Surrogate-model predictions

Interstitial Ni next to interstitial vanadium (V, which isn't a vacancy) in HfO2 [Pca21] was studied in surrogate hybrid DFT (HSE06) (remark: shallow levels aren't counted), where its (-4/-5) defect level above the top of the valence band equals 6.02 eV.

The Na-Na pair (Na_{i}–Na_{Ga}) in cubic gallium monophosphide was studied in estimated hybrid DFT (HSE06) (remark: shallow levels aren't counted), where its (0/-1) defect level above the top of the valence band equals 0.22 eV.

Within surrogate hybrid DFT (HSE06), F on As's site next to Hf on B's site in cubic BAs [F-43m] (remark: shallow levels aren't counted) is found to have a (+2/+1) defect level above the top of the valence band of 0.1 eV.

Within surrogate hybrid DFT (HSE06), the C-Fe pair (C_{i}–Fe_{Al}) in wurtzite aluminium nitride [P63mc, No. 186] (remark: shallow levels aren't counted) is found to have a (0/-1) defect level above the top of the valence band of 3.14 eV.

The Cl-Ca pair (Cl_{S}–Ca_{Mo}) in molybdenite (moly disulfide) [P63/mmc, No. 194] was studied in ML-predicted hybrid DFT (HSE06) (remark: shallow levels aren't counted), where its (0/-1) defect level above the top of the valence band equals 0.24 eV.

Within ML-hybrid DFT (HSE06), Y on Zr's site next to interstitial vanadium (V, which isn't a vacancy) in monoclinic ZrO2 [P21/c] (remark: shallow levels aren't counted) is found to have a (+2/+1) defect level above the top of the valence band of 2.48 eV.

The Co-Pt pair (Co_{i}–Pt_{Si}) in diamond cubic elemental silicon was studied in surrogate hybrid DFT (HSE06) (remark: shallow levels aren't counted), where its (+1/0) defect level above the top of the valence band equals 0.48 eV.

The W-Hf pair (W_{Al}–Hf_{Al}) in theta-aluminum(III) oxide was studied in ML-hybrid DFT (HSE06) (remark: shallow levels aren't counted), where its (+1/0) defect level above the top of the valence band equals 4.98 eV.